Estimates from a network trained on simulations for known or invented materials (not first-principles results).

HfLi2K2S4 [#12]
functional: ML-DFT-r2SCAN
mh*: 0.97 m_0

Ga4S3 [#162]
functional: ML-r²SCAN+rVV10
mh*: 0.44 m_0

Re2W3Ba3Cs2O20 [#88]
functional: ML-DFT-r2SCAN
mh*: 18.6 m_0

TmV2O6 [C2]
functional: ML-r²SCAN+U
mh*: 9.9 m_0

LiFe3S2O14H6 [#166]
functional: ML-r²SCAN+U
mh*: 2.55 m_0

MgBaSiSe4 [#11]
functional: ML-r²SCAN+rVV10
mh*: 0.79 m_0

Na2N3Cl [#127]
functional: ML-r²SCAN+rVV10
mh*: 2.84 m_0

PuNp3Tl4F20 [Pnn2]
functional: ML-DFT-r2SCAN
mh*: 48 m_0

CsMg5AsSe2S9 [Pmn21]
functional: ML-DFT-r2SCAN
mh*: 2.96 m_0

CaSeHBr [#186]
functional: ML-r²SCAN+rVV10
mh*: 1.64 m_0

CdLiNaBr4 [#74]
functional: ML-r²SCAN+rVV10
mh*: 2.14 m_0

ScGaN2 [Pmn21]
functional: ML-HSE06 with spin-orbit coupling where it matters, averaged at 300 K, over all directions
HSE06 mean hole effective mass mh*: 1.06 m_0

Rb2IrO2S [Immm]
functional: ML-DFT-r2SCAN
mh*: 1.39 m_0

V2Nb2TaSbO12 [#4]
functional: ML-DFT-r2SCAN
mh*: 12.0 m_0

Ca2SnO8H8 [#14]
functional: ML-DFT-r2SCAN
mh*: 10.1 m_0

CuNdOSe [#129]
functional: ML-HSE06 with spin-orbit coupling where it matters, averaged at 300 K
HSE06 mean hole effective mass mh*: 0.76 m_0

NiCu2Cr3O12 [#62]
functional: ML-DFT-r2SCAN
mh*: 8.6 m_0

Sc2Mn2S5 [#13]
functional: ML-r²SCAN+rVV10
mh*: 1.22 m_0

LiLaHP3O10 [C2]
functional: ML-DFT-r2SCAN
mh*: 8.8 m_0

Li9V21O40 [I-4]
functional: ML-r²SCAN+U
mh*: 10.3 m_0

GeI2 [#166]
functional: ML-DFT-r2SCAN
mh*: 1.31 m_0

TiCeBa2Te6 [#14]
functional: ML-r²SCAN+rVV10
mh*: 1.04 m_0

Ga2Ca2SeS4 [#164]
functional: ML-DFT-r2SCAN
mh*: 1.31 m_0

ScFeGeBiWO9 [#2]
functional: ML-r²SCAN+U+rVV10
mh*: 23.3 m_0